Formula & Functional & Remark & Metal gate effective work function [eV] \\
\hline
amorphous Al$_2$O$_3$ covered by largely disordered Lu$_3$Pd & ML-r²SCAN & a learned potential made the glass; this method failed a lab check & 3.32 \\
Ti3In on amorphous ZrO2 & ML-r²SCAN & a learned potential made the glass; this method failed a lab check & 3.77 \\
amorphous ZrO$_2$ covered by Ca$_3$Zn & ML-r²SCAN & a learned potential made the glass; this method failed a lab check & 3.54 \\
amorphous ZrO$_2$ covered by crystalline VW & ML-r²SCAN & a learned potential made the glass; this method failed a lab check & 3.83 \\
amorphous Al$_2$O$_3$ covered by crystalline ReTi & ML-r²SCAN & a learned potential made the glass; this method failed a lab check & 4.17 \\
amorphous HfO$_2$ covered by crystalline Ti$_3$Ir, with 7 interfacial O atoms per nm² & ML-r²SCAN & a learned potential made the glass; this method failed a lab check & 3.84 \\
amorphous ZrO$_2$ covered by crystalline CuIr, with 2 interfacial O atoms per nm² & ML-r²SCAN & a learned potential made the glass; this method failed a lab check & 5.09 \\
amorphous Al$_2$O$_3$ covered by crystalline TaAlC$_2$, with 4.5 interfacial O atoms per nm² & ML-r²SCAN & a learned potential made the glass; this method failed a lab check & 3.92 \\
MoV on amorphous Al2O3 & ML-r²SCAN & a learned potential made the glass; this method failed a lab check & 3.94 \\
amorphous SiO$_2$ covered by Fe$_3$Os & ML-r²SCAN & a learned potential made the glass; this method failed a lab check & 4.32 \\
crystalline NbTc on amorphous ZrO2 & ML-r²SCAN & a learned potential made the glass; this method failed a lab check & 3.89 \\
amorphous Al$_2$O$_3$ covered by crystalline Ti$_3$Be & ML-r²SCAN & a learned potential made the glass; this method failed a lab check & 3.69 \\
amorphous HfO$_2$ covered by Ni$_3$In & ML-r²SCAN & a learned potential made the glass; this method failed a lab check & 4.07 \\
amorphous ZrO$_2$ covered by crystalline Hf$_3$AlC$_4$, with 7 interfacial O atoms per nm² & ML-r²SCAN & a learned potential made the glass; this method failed a lab check & 3.78 \\
amorphous ZrO$_2$ covered by crystalline SiN, with 7 interfacial O atoms per nm² & ML-r²SCAN & a learned potential made the glass; this method failed a lab check & 4.19 \\
amorphous HfO$_2$ covered by largely disordered SrZr & ML-r²SCAN & a learned potential made the glass; this method failed a lab check & 3.29 \\
amorphous HfO$_2$ covered by Cd$_3$Si, with 4.5 interfacial O atoms per nm² & ML-r²SCAN & a learned potential made the glass; this method failed a lab check & 4.44 \\
amorphous ZrO$_2$ covered by Pb$_3$Mo & ML-r²SCAN & a learned potential made the glass; this method failed a lab check & 4.14 \\
amorphous Al$_2$O$_3$ covered by GaLa & ML-r²SCAN & a learned potential made the glass; this method failed a lab check & 3.34 \\
amorphous Al$_2$O$_3$ covered by crystalline Hf$_3$Ti, with 4.5 interfacial O atoms per nm² & ML-r²SCAN & a learned potential made the glass; this method failed a lab check & 3.55 \\
amorphous Al$_2$O$_3$ covered by IrSn, with 4.5 interfacial O atoms per nm² & ML-r²SCAN & a learned potential made the glass; this method failed a lab check & 5.07 \\
amorphous Al$_2$O$_3$ covered by largely disordered Al$_3$W, with 2 interfacial O atoms per nm² & ML-r²SCAN & a learned potential made the glass; this method failed a lab check & 3.75 \\
amorphous ZrO$_2$ covered by crystalline TiCuN$_2$ & ML-r²SCAN & a learned potential made the glass; this method failed a lab check & 4.16 \\
amorphous Al$_2$O$_3$ covered by largely disordered Sc$_3$W, with 7 interfacial O atoms per nm² & ML-r²SCAN & a learned potential made the glass; this method failed a lab check & 3.13 \\